Within ML-HSE06 + spin-orbit coupling, the HgMgS (Hg fraction 0.5)/InP heterojunction, pseudomorphic on InP(001) (remark: this method failed a lab check) is found to have a hole barrier from the first layer into the second of -0.8 eV. the Zn0.375Cd0.375Mg0.25Se/InAlAs (In fraction 0.1875) heterojunction, pseudomorphic on InP(110) was studied in ML-HSE06 + spin-orbit coupling (remark: this method failed a lab check), where its hole barrier from the first layer into the second equals -0.9 eV. the GaAsSb (Sb fraction 0.6875)/GaAsP (P fraction 0.375) heterojunction, pseudomorphic on AlAs(001) was studied in ML-HSE06 + spin-orbit coupling (remark: this method failed a lab check), where its hole barrier from the first layer into the second equals 0.9 eV. Within ML-HSE06 + spin-orbit coupling, Al0.5Ga0.5As0.625Sb0.375/AlAs0.625P0.375 on GaP(001) (remark: this method failed a lab check) is found to have a hole barrier from the first layer into the second of 1.2 eV. Within ML-HSE06 + spin-orbit coupling, InAs/In0.4375Al0.0625Ga0.5As on InP(001) (remark: this method failed a lab check) is found to have a hole barrier from the first layer into the second of 0.2 eV. the In0.1875Ga0.8125As0.625P0.375/In0.8125Al0.0625Ga0.125P heterojunction, pseudomorphic on GaAs(001) was studied in ML-HSE06 + spin-orbit coupling (remark: this method failed a lab check), where its hole barrier from the first layer into the second equals 0.3 eV. Si0.71875Ge0.28125/Si0.34375Ge0.65625 on Ge(110) was studied in ML-HSE06 + spin-orbit coupling (remark: this method failed a lab check), where its hole barrier from the first layer into the second equals -0.2 eV. Within ML-HSE06 + spin-orbit coupling, the ZnMgSe (Zn fraction 0.1875)/In0.125Ga0.875As0.75Sb0.25 heterojunction, pseudomorphic on In0.5625Ga0.4375As(001) (remark: this method failed a lab check) is found to have a hole barrier from the first layer into the second of -1.9 eV. Al0.125Ga0.875Sb/Cd0.0625Mg0.9375S0.9375Te0.0625 on GaSb(001) was studied in ML-HSE06 + spin-orbit coupling (remark: this method failed a lab check), where its hole barrier from the first layer into the second equals 2.1 eV. Within ML-HSE06 + spin-orbit coupling, the InAsP (P fraction 0.25)/AlSb heterojunction, pseudomorphic on GaP(110) (remark: this method failed a lab check) is found to have a hole barrier from the first layer into the second of -0.4 eV. the CdSe/ZnS heterojunction, pseudomorphic on GaAs(001) was studied in ML-HSE06 + spin-orbit coupling (remark: this method failed a lab check), where its hole barrier from the first layer into the second equals 0.6 eV. the GaAsSb (Sb fraction 0.875)/GaSb heterojunction, pseudomorphic on GaAs(001) was studied in ML-HSE06 + spin-orbit coupling (remark: this method failed a lab check), where its hole barrier from the first layer into the second equals -0.1 eV. Within ML-HSE06 + spin-orbit coupling, the In0.3125Ga0.6875As0.4375P0.5625/In0.75Al0.25As0.75P0.25 heterojunction, pseudomorphic on Al0.5Ga0.5Sb(001) (remark: this method failed a lab check) is found to have a hole barrier from the first layer into the second of 0.2 eV. the InGaAs (In fraction 0.875)/In0.5Al0.375Ga0.125As heterojunction, pseudomorphic on AlAs0.875Sb0.125(001) was studied in ML-HSE06 + spin-orbit coupling (remark: this method failed a lab check), where its hole barrier from the first layer into the second equals 0.3 eV. Within ML-HSE06 + spin-orbit coupling, the In0.125Ga0.875As0.125Sb0.875/InAlP (In fraction 0.6875) heterojunction, pseudomorphic on InP(110) (remark: this method failed a lab check) is found to have a hole barrier from the first layer into the second of 1.4 eV. Within ML-HSE06 + spin-orbit coupling, In0.625Ga0.375As0.5625P0.4375/Al0.75Ga0.25As on GaAs(001) (remark: this method failed a lab check) is found to have a hole barrier from the first layer into the second of 0.4 eV. the InAsSb (Sb fraction 0.0625)/In0.6875Al0.3125As0.875Sb0.125 heterojunction, pseudomorphic on GaP(001) was studied in ML-HSE06 + spin-orbit coupling (remark: this method failed a lab check), where its hole barrier from the first layer into the second equals 0.2 eV. Within ML-HSE06 + spin-orbit coupling, the ZnCdSe (Zn fraction 0.375)/GaAs heterojunction, pseudomorphic on GaAs(110) (remark: this method failed a lab check) is found to have a hole barrier from the first layer into the second of -0.7 eV. the InGaAs (In fraction 0.8125)/In0.1875Al0.8125As0.5625Sb0.4375 heterojunction, pseudomorphic on In0.25Al0.75As(001) was studied in ML-HSE06 + spin-orbit coupling (remark: this method failed a lab check), where its hole barrier from the first layer into the second equals 0.0 eV. Within ML-HSE06 + spin-orbit coupling, AlAs/Al0.375Ga0.625As0.75P0.25 on GaAs(001) (remark: this method failed a lab check) is found to have a hole barrier from the first layer into the second of -0.3 eV. In0.6875Ga0.3125As0.75P0.25/Al0.875Ga0.125As0.625Sb0.375 on InP(001) was studied in ML-HSE06 + spin-orbit coupling (remark: this method failed a lab check), where its hole barrier from the first layer into the second equals 0.0 eV. the SiGe (Ge fraction 0.21875)/Si0.625Ge0.34375Sn0.03125 heterojunction, pseudomorphic on Si0.5Ge0.5(001) was studied in ML-HSE06 + spin-orbit coupling (remark: this method failed a lab check), where its hole barrier from the first layer into the second equals -0.1 eV. Within ML-HSE06 + spin-orbit coupling, the In0.3125Ga0.6875As0.75Sb0.25/Zn0.25Cd0.1875Mg0.5625Se heterojunction, pseudomorphic on GaAs(110) (remark: this method failed a lab check) is found to have a hole barrier from the first layer into the second of 1.8 eV. Within ML-HSE06 + spin-orbit coupling, the InAlN (In fraction 0.375)/MgZnO (Mg fraction 0.375) heterojunction, pseudomorphic on GaN(0001) (remark: this method failed a lab check) is found to have a hole barrier from the first layer into the second of 0.3 eV. the InAlP (In fraction 0.75)/GaPSb (Sb fraction 0.375) heterojunction, pseudomorphic on InP(001) was studied in ML-HSE06 + spin-orbit coupling (remark: this method failed a lab check), where its hole barrier from the first layer into the second equals -0.8 eV. the ZnS0.5625Se0.125Te0.3125/In0.625Al0.375As0.5625P0.4375 heterojunction, pseudomorphic on InP(110) was studied in ML-HSE06 + spin-orbit coupling (remark: this method failed a lab check), where its hole barrier from the first layer into the second equals -0.1 eV. Within ML-HSE06 + spin-orbit coupling, the InGaP (In fraction 0.9375)/ZnMgSe (Zn fraction 0.9375) heterojunction, pseudomorphic on GaSb(110) (remark: this method failed a lab check) is found to have a hole barrier from the first layer into the second of 0.4 eV. Si0.53125Ge0.34375Sn0.125/Ge0.9375Sn0.0625 on Si0.5Ge0.5(001) was studied in ML-HSE06 + spin-orbit coupling (remark: this method failed a lab check), where its hole barrier from the first layer into the second equals -0.4 eV. Within ML-HSE06 + spin-orbit coupling, the Al0.3125Ga0.6875P0.75Sb0.25/In0.5Al0.5As0.6875P0.3125 heterojunction, pseudomorphic on InP(001) (remark: this method failed a lab check) is found to have a hole barrier from the first layer into the second of 0.5 eV. In0.8125Al0.1875As/InP on InAs(001) was studied in ML-HSE06 + spin-orbit coupling (remark: this method failed a lab check), where its hole barrier from the first layer into the second equals 0.2 eV. GaAs0.625P0.375/AlAs on ZnTe(001) was studied in ML-HSE06 + spin-orbit coupling (remark: this method failed a lab check), where its hole barrier from the first layer into the second equals 0.5 eV. the AlAsSb (Sb fraction 0.25)/In0.6875Ga0.3125As0.6875P0.3125 heterojunction, pseudomorphic on GaP(001) was studied in ML-HSE06 + spin-orbit coupling (remark: this method failed a lab check), where its hole barrier from the first layer into the second equals -0.1 eV.